Machine-learning estimates, not calculations

## alpha-Al2O3 (R-3c), Be on Al's site next to N on O's site
ML-predicted HSE06 hybrid DFT results
E_b (E_F at the VBM, positive = bound): 2.01 eV

## wurtzite gallium nitride, pair made of a lanthanum-for-gallium substitution and an yttrium-for-gallium substitution (La(Ga)–Y(Ga))
ML-estimated HSE06 hybrid DFT results
remark: shallow levels aren't counted
transition level ε(0/+1) measured from the VBM: 0.23 eV

## Si2N2O (Cmc21), B on Si's site next to F on N's site
estimated HSE06 hybrid DFT results
E_b (B(Si)′ + F(N)× → (B(Si)–F(N))′, positive = bound): 0.73 eV

## cubic indium oxide, pair made of a beryllium-for-indium substitution and a beryllium-for-indium substitution (Be(In)–Be(In))
estimated HSE06 hybrid DFT results
remark: shallow levels aren't counted
transition level ε(+1/+2) measured from the VBM: 0.74 eV

## 4H-silicon carbide (P6₃mc), pair made of an antimony-for-silicon substitution and beryllium in an interstitial position (Sb(Si)–Beᵢ)
ML-HSE06 hybrid DFT results
remark: shallow levels aren't counted
transition level ε(+1/+3) measured from the VBM: 1.34 eV

## HfZrO₄ (HZO) (Pc), pair made of an aluminum-for-zirconium substitution and a hafnium vacancy defect (Al(Zr)–Vac(Hf)), modeled as an ordered alloy
estimated HSE06 hybrid DFT results
E_b (E_F at the CBM, positive = bound): -0.07 eV

## hexagonal BN, complex formed by a Cu substitutional on B and a Hf substitutional on B
ML-estimated HSE06 hybrid DFT results
remark: shallow levels aren't counted
transition level ε(-2/-1) measured from the VBM: 5.35 eV

## alpha-quartz silica, pair made of a carbon-for-silicon substitution and a strontium-for-silicon substitution (C(Si)–Sr(Si))
surrogate HSE06 hybrid DFT results
remark: shallow levels aren't counted
transition level ε(0/+1) measured from the VBM: 1.37 eV

## C (Fd-3m), Mg on C's site next to Sb on C's site
ML-predicted HSE06 hybrid DFT results
remark: shallow levels aren't counted
transition level ε(0/+1) measured from the VBM: 3.18 eV

## monoclinic HfO2 (P21/c), Si on O's site next to interstitial N
surrogate HSE06 hybrid DFT results
remark: shallow levels aren't counted
transition level ε(-3/-1) measured from the VBM: 4.21 eV

## germanium-I, pair made of a substitutional carbon dopant and vanadium in an interstitial position
surrogate HSE06 hybrid DFT results
E_b (E_F at the CBM, positive = bound): 0.43 eV

## ZB gallium arsenide, pair made of an aluminum-for-gallium substitution and a nickel-for-gallium substitution (Al(Ga)–Ni(Ga))
ML-predicted HSE06 hybrid DFT results
remark: shallow levels aren't counted
transition level ε(-1/0) measured down from the CBM: 1.18 eV

## wurtzite AlN (P63mc), Zn on Al's site next to interstitial O
surrogate HSE06 hybrid DFT results
remark: shallow levels aren't counted
transition level ε(-3/-1) measured from the VBM: 3.68 eV

## alpha-quartz GeO2 (P3121), S on O's site next to interstitial Mn
ML-HSE06 hybrid DFT results
remark: shallow levels aren't counted
transition level ε(0/+1) measured from the VBM: 4.3 eV

## zinc blende gallium antimonide (F4̄3m), pair made of chlorine in an interstitial position and nickel in an interstitial position (Clᵢ–Niᵢ)
ML-estimated HSE06 hybrid DFT results
remark: shallow levels aren't counted
transition level ε(-1/+1) measured from the VBM: 0.36 eV

## ZrO2 (P42/nmc), C migration by the interstitial mechanism, tetragonal, charge +2
ML-estimated HSE06 hybrid DFT results
migration barrier: 1.41 eV

## ordered zinc blende SiGe, chromium hopping between interstitial positions, -1 charge state
surrogate r2SCAN meta-GGA results
migration barrier: 0.73 eV

## hafnon (hafnium silicate), pair made of a niobium-for-hafnium substitution and copper in an interstitial position (Nb(Hf)–Cuᵢ)
ML-predicted HSE06 hybrid DFT results
remark: shallow levels aren't counted
transition level ε(+3/+4) measured from the VBM: 0.08 eV

## anatase titanium dioxide, Vac(Ti)-mediated Fe(Ti) diffusion, neutral
surrogate HSE06 hybrid DFT results
migration barrier: 2.47 eV

## bixbyite scandium oxide, fluorine hopping between interstitial positions, -1 charge state
ML-r2SCAN meta-GGA results
migration barrier: 1.57 eV

## β-gallium oxide (C2/m), pair made of a carbon-for-gallium substitution and a germanium-for-gallium substitution (C(Ga)–Ge(Ga))
estimated HSE06 hybrid DFT results
E_b (C(Ga)• + Ge(Ga)• + 2 e⁻ → (C(Ga)–Ge(Ga))×, positive = bound): 0.46 eV

## A-type lanthanum oxide, pair made of a carbon-for-oxygen substitution and a gallium-for-oxygen substitution (C(O)–Ga(O))
ML-HSE06 hybrid DFT results
E_b (C(O)× + Ga(O)× → (C(O)–Ga(O))×, positive = bound): 2.48 eV

## TaC (Fm-3m), Zn migration by the vacancy mechanism, rock-salt, on C's site, paired with a vacancy of C
ML-predicted r2SCAN meta-GGA results
migration barrier: 4.08 eV

## diamond cubic Si (Fd-3m), As on Si's site next to interstitial Fe
ML-estimated HSE06 hybrid DFT results
remark: shallow levels aren't counted
transition level ε(+1/+2) measured down from the CBM: 0.85 eV

## β-silicon nitride, pair made of a potassium-for-silicon substitution and a silicon antisite on the nitrogen site (K(Si)–Si(N))
surrogate HSE06 hybrid DFT results
E_b (E_F at the VBM, positive = bound): 6.33 eV

## wurtzite ZnO (P63mc), Ge on Zn's site next to interstitial Li
ML-estimated HSE06 hybrid DFT results
E_b (Ge(Zn)•• + Liᵢ• → (Ge(Zn)–Liᵢ)•••, positive = bound): -0.97 eV

## MgO (magnesium oxide) (Fm3̄m), pair made of an iron-for-magnesium substitution and a lithium-for-magnesium substitution (Fe(Mg)–Li(Mg))
ML-predicted HSE06 hybrid DFT results
E_b (Fe(Mg)× + Li(Mg)′ → (Fe(Mg)–Li(Mg))′, positive = bound): 0.11 eV

## ZrSiO4 (I41/amd), Sc on Zr's site next to Ti on Zr's site
estimated HSE06 hybrid DFT results
E_b (Sc(Zr)× + Ti(Zr)• → (Sc(Zr)–Ti(Zr))•, positive = bound): 0.11 eV

## Ir (Fm-3m), Se migration by the vacancy mechanism, fcc, on Ir's site, paired with a vacancy of Ir
estimated r2SCAN meta-GGA results
migration barrier: 2.1 eV

## Cu₂O (cuprous oxide) (Pn3̄m), pair made of a titanium-for-copper substitution and nitrogen in an interstitial position (Ti(Cu)–Nᵢ)
surrogate HSE06 hybrid DFT results
E_b (Ti(Cu)• + Nᵢ′ → (Ti(Cu)–Nᵢ)×, positive = bound): 1.47 eV

## zinc blende boron arsenide, chromium hopping between interstitial positions, +1 charge state
surrogate r2SCAN meta-GGA results
migration barrier: 1.45 eV

## bixbyite yttrium oxide, phosphorus hopping between interstitial positions, +1 charge state
ML-estimated HSE06 hybrid DFT results
migration barrier: 1.57 eV